{"formula": "KHF2", "sg": "I4/mcm", "case": "substitutional Se on the F site", "xc": "ML-r2SCAN with HSE06 band edges", "remark": "further charges may be stable", "charge-state transition level (+/0) referenced to the VBM [eV]": 4.12}
{"formula": "YPdBi", "sg": "F-43m", "case": "Te on Bi's site", "xc": "ML-r2SCAN with HSE06 band edges", "remark": "further charges may be stable", "charge-state transition level (+/0) referenced to the VBM [eV]": 0.21}
{"formula": "WMoNaRbO7", "sg": "P2/m", "case": "native Na interstitial", "xc": "ML-r2SCAN with HSE06 band edges", "remark": "further charges may be stable", "charge-state transition level (+/0) referenced to the VBM [eV]": 3.83}
{"formula": "Ag3Sm4LiSe2S6", "sg": "C2/c", "case": "vacancy on the Li sublattice", "xc": "ML-r2SCAN with HSE06 band edges", "remark": "further charges may be stable; 4f levels left out", "charge-state transition level (+/0) referenced to the VBM [eV]": 0.06}
{"formula": "GaYO3", "sg": "Pnma", "case": "substitutional Cr on the Ga site", "xc": "ML-HSE06", "remark": "further charges may be stable", "charge-state transition level (+/0) referenced to the VBM [eV]": 1.61}
{"formula": "Y2O3", "sg": "Pnma", "case": "substitutional La on the Y site", "xc": "ML-HSE06", "remark": "further charges may be stable", "charge-state transition level (+/0) referenced to the VBM [eV]": 0.49}
{"formula": "HfCaSe3", "sg": "Pnma", "case": "Hf-on-Ca antisite", "xc": "ML-r2SCAN with HSE06 band edges", "remark": "further charges may be stable", "charge-state transition level (+/0) referenced to the VBM [eV]": 1.47}
{"formula": "Ho3O4Cl", "sg": "Cmcm", "case": "Ho-on-Cl antisite", "xc": "ML-DD-RSH-CAM", "remark": "further charges may be stable; 4f levels left out", "charge-state transition level (+/0) referenced to the VBM [eV]": 5.61}
{"formula": "InBO3", "sg": "R-3c", "case": "substitutional F on the O site", "xc": "ML-r2SCAN with HSE06 band edges", "remark": "further charges may be stable", "charge-state transition level (+/0) referenced to the VBM [eV]": 4.41}
{"formula": "CdCu2GeTe2S2", "sg": "C2", "case": "substitutional Mg on the Cu site", "xc": "ML-r2SCAN with HSE06 band edges", "remark": "further charges may be stable", "charge-state transition level (+/0) referenced to the VBM [eV]": 1.03}
{"formula": "Ba3S4I2", "sg": "C2/c", "case": "substitutional Se on the I site", "xc": "ML-r2SCAN+rVV10 with HSE06 band edges", "remark": "further charges may be stable", "charge-state transition level (+/0) referenced to the VBM [eV]": 0.66}
{"formula": "ZnSrO2", "sg": "Pnma", "case": "substitutional Br on the O site", "xc": "ML-HSE06", "remark": "further charges may be stable", "charge-state transition level (+/0) referenced to the VBM [eV]": 3.84}
{"formula": "MoWTe4", "sg": "Pnma", "case": "vacancy on the Mo sublattice", "xc": "ML-DD-RSH-CAM", "remark": "further charges may be stable", "charge-state transition level (+/0) referenced to the VBM [eV]": 0.27}
{"formula": "WSrO4", "sg": "P4/nbm", "case": "substitutional N on the O site", "xc": "ML-HSE06", "remark": "further charges may be stable", "charge-state transition level (+/0) referenced to the VBM [eV]": 1.93}
{"formula": "BeSiAs2", "sg": "I-42d", "case": "substitutional Ga on the Be site", "xc": "ML-HSE06", "remark": "further charges may be stable", "charge-state transition level (+/0) referenced to the VBM [eV]": 1.62}
{"formula": "AlInCu2S4", "sg": "I-42m", "case": "substitutional Mn on the Al site", "xc": "ML-HSE06", "remark": "further charges may be stable", "charge-state transition level (+/0) referenced to the VBM [eV]": 0.01}